Estimated by a model fitted to DFT

ML-HSE06 predicts that Al on Si's site next to Ca on Si's site in beta-Si3N4 (P63/m) (remark: shallow levels aren't counted) has a (-1/-2) CTL above the VBM of 1.85 eV. surrogate HSE06 predicts that the Sb(Ge)–Mg(Si) center in zinc blende SiGe (compositionally ordered alloy) (remark: shallow levels aren't counted) has a (0/-1) CTL above the VBM of 0.1 eV. ML-predicted HSE06 gives the Ti(Hf)–Li(Hf) center in monoclinic HfZrO4 (Pc) (compositionally ordered alloy) (remark: shallow levels aren't counted) a (0/-1) CTL above the VBM of 1.13 eV. ML-HSE06 predicts that the Cu(i)–Ca(In) center in bixbyite In2O3 (remark: shallow levels aren't counted) has a (+1/0) CTL above the VBM of 1.95 eV.